Predictions of a model fitted to DFT for possibly hypothetical materials.

Calculations on single-layer h-BN contacted by HfTe₂ with ML-r2SCAN+rVV10 yield a unrelaxed work of separation of 0.25 J/m².
With ML-r2SCAN+rVV10, we obtain for Be₂InNbN₄ (space group I4̄2m, #121) a predicted band gap of 2.75 eV.
With ML-r2SCAN, we obtain for YTh₃C₆ (space group R3c, #161) a formation energy of -0.34 eV/atom.
With ML-r2SCAN+rVV10, we obtain for monoclinic Nb₂Se₃(101̄)/tetragonal CuGaS₂(110), coincidence cell 2 (remark: this method failed a lab check) a work of separation of 0.35 J/m².